Predictions of a model fitted to DFT.

Compound; Symmetry; Theory; Valence spin splitting [meV]
Li7Gd2Br7Cl17; No. 6; ML-r2SCAN with spin–orbit coupling; 0.2
InNb3O9; No. 65; ML-r2SCAN with spin–orbit coupling; 0.0
LaSiP3; No. 33; ML-r2SCAN with spin–orbit coupling; 0.4
CdPdO3; R-3; ML-r2SCAN with spin–orbit coupling; 0.0
GaSeCl; No. 31; ML-r2SCAN with spin–orbit coupling; 5.0
C9H14CdKN3O10; No. 2; ML-r2SCAN with spin–orbit coupling; 0.0
Nb2Ru3Sn2; No. 160; ML-r2SCAN with spin–orbit coupling; 1.6
PbGe3Cl8; No. 166; ML-r2SCAN with spin–orbit coupling; 0.0
La4NiSi5O18; No. 6; ML-r2SCAN with spin–orbit coupling; 0.7
Ge(BF4)2; No. 12; ML-r2SCAN with spin–orbit coupling; 0.0
La3Eu2Ru3I7; P212121; ML-r2SCAN with spin–orbit coupling; 3.9
Sr(PF6)Cl; No. 160; ML-r2SCAN with spin–orbit coupling; 0.0
AlC3NS2I5; No. 2; ML-r2SCAN with spin–orbit coupling; 0.0
LiCuAl2S4; No. 36; ML-r2SCAN with spin–orbit coupling; 0.1
AlCdAg2Pt2Se6; No. 8; ML-r2SCAN with spin–orbit coupling; 27.2
Se2Br4; P21/c; ML-r2SCAN with spin–orbit coupling; 0.0
C24Li30Cl2P2O6; No. 2; ML-r2SCAN with spin–orbit coupling; 0.0
C20H20P2; No. 38; ML-r2SCAN with spin–orbit coupling; 0.0
Ca8Cr7SbF40; P-1; ML-r2SCAN with spin–orbit coupling; 0.0
C9H13NO4; No. 9; ML-r2SCAN with spin–orbit coupling; 0.0
Ta4Ti4Al4Se3O21; No. 102; ML-r2SCAN with spin–orbit coupling; 0.0
La5O4(SeO3)2Cl3; No. 12; ML-r2SCAN with spin–orbit coupling; 0.0
ordered Na0.5Rb0.5BCl4; No. 148; ML-r2SCAN with spin–orbit coupling; 0.0
Bi6CoO8(SO4)2; C2; ML-r2SCAN with spin–orbit coupling; 2.2
Te14P11At7Os; No. 166; ML-r2SCAN with spin–orbit coupling; 0.0
Li5NBr2; No. 71; ML-r2SCAN with spin–orbit coupling; 0.0
Lu2Sn2O7; No. 147; ML-r2SCAN with spin–orbit coupling; 0.0
Ca3AlN3; Cmce; ML-r2SCAN with spin–orbit coupling; 0.0
CsTl(NO3)2; C2/c; ML-r2SCAN with spin–orbit coupling; 0.0
La3(BO3)Se3; No. 2; ML-r2SCAN with spin–orbit coupling; 0.0
Fr2S5; C2/m; ML-r2SCAN with spin–orbit coupling; 0.0
Zn23H38N2O; No. 5; ML-r2SCAN with spin–orbit coupling; 0.8